Approximate values: calculated results with some random noise added.

The approximate PBE0 value of the transition level above valence band (0/-1) for F on O's site next to a vacancy of Zr in HfZrO4 (Pc, an ordered alloy) (remark: the host may rearrange around F_O–v_Zr(0); F_O–v_Zr can rearrange into a lower defect) is about 2.18 eV.
For a complex of titanium at the silicon position and a native carbon interstitial in 4H-SiC, approximate r2SCAN gives the transition level above valence band (-1/-2) as about 2.02 eV.
In this work, the transition level above valence band (+1/-1) for a complex of calcium at the hafnium position and interstitial hydrogen in m-HfO2 (remark: the host may rearrange around Ca_Hf–H_i(+1)) at the approximate PBE0 level is 1.47 eV.
We report the approximate HSE06 transition level above valence band (0/-1) for a complex of hafnium at the aluminum position and nitrogen at the oxygen position in θ-Al2O3 (C2/m, monoclinic) as about 6.14 eV.
With the approximate r2SCAN functional, the transition level above valence band (0/-2) for a complex of carbon at the arsenic position and interstitial hydrogen in zinc-blende AlAs (F-43m, cubic) works out to 1.1 eV.
With the approximate r2SCAN functional, the transition level above valence band (0/-1) for a complex of fluorine at the oxygen position and a vacant beryllium site in wurtzite BeO (P63mc, hexagonal) works out to 0.93 eV.
What does approximate r2SCAN give for the transition level above valence band (+1/0) of a complex of arsenic at the silicon position and nitrogen at the oxygen position in alpha-quartz SiO2? about 0.8 eV.
In the case of a complex of arsenic at the nitrogen position and interstitial beryllium in wurtzite GaN (remark: the host may rearrange around As_N–Be_i(0)), the transition level above valence band (+2/0) from approximate HSE06 is 3.0 eV.
For the transition level above valence band (-1/-3) for tantalum at the hafnium position in ordered Hf0.5Zr0.5O2 (Pc, monoclinic, ordered mixed crystal) (remark: some electrons of Ta_Hf(-3) may be the host's own), the approximate r2SCAN value is about 4.5 eV.
The value we adopt for the approximate HSE06 transition level above valence band (+2/+1) of a complex of nitrogen at the carbon position and sulfur at the carbon position in 4H-SiC is about 2.0 eV.
Turning to Ge on Al's site next to Ge on Al's site in alpha-Al2O3 (R-3c), the approximate PBE0 transition level above valence band (0/-2) amounts to about 6.34 eV.
With the approximate PBE0 functional, the transition level above valence band (+1/-1) for a complex of aluminum at the lanthanum position and germanium at the lanthanum position in A-type La2O3 works out to about 3.6 eV.
Within the approximate PBE0 approximation, the transition level above valence band (0/-1) for a complex of boron at the silicon position and lanthanum at the hafnium position in hafnon (HfSiO4) takes the value about 1.64 eV.
Property: transition level above valence band (0/-1); system: B on Al's site next to a vacancy of N in wurtzite AlN (P63mc) (remark: B_Al–v_N can rearrange into a lower defect); approximate PBE0 value: 5.1 eV.
The approximate HSE06 number for the transition level above valence band (-1/-3) of a complex of nitrogen at the oxygen position and a vacant oxygen site in zircon (ZrSiO4) is 6.5 eV.
Based on approximate HSE06, the transition level above valence band (0/-1) for a complex of fluorine at the sulfur position and tantalum at the molybdenum position in 2H-MoS2 is estimated at about 0.9 eV.
